Surrogate-model predictions

Within ML-predicted r2SCAN+rVV10, P21/m MoTe2(001) on I4/mmm La2O2Te(101) (remark: this method failed a lab check: work of separation) is found to have a work of separation of 0.46 J/m².
Pnma PtSi(100) on P63/mmc NiAs(10-10) was studied in ML-predicted r2SCAN+rVV10, where its work of separation equals 1.97 J/m².
the orthorhombic Ir2Si(100)/orthorhombic TiSi(110) interface was studied in ML-predicted r2SCAN+rVV10, where its work of separation equals 4.92 J/m².
the cubic NbC(100)/orthorhombic ZrGe2(010) interface was studied in ML-predicted r2SCAN+rVV10, where its work of separation equals 2.04 J/m².
Within ML-predicted r2SCAN+rVV10, the δ-Ni2Si(001)/bcc Mo(110) interface is found to have a work of separation of 4.89 J/m².
Within ML-predicted r2SCAN+rVV10, Al(001) on top of BaO-terminated cubic perovskite-structured BaTiO3(001) (remark: this method failed a lab check: a work of adhesion's change between two substrates) is found to have a work of separation of 0.6 J/m².
the cubic LaS(100)/orthorhombic Cr3C2(100) interface was studied in ML-predicted r2SCAN+rVV10, where its work of separation equals 2.25 J/m².
P4/mmm FePd(101) on Pnma NiGe(101) was studied in ML-predicted r2SCAN+rVV10, where its work of separation equals 3.1 J/m².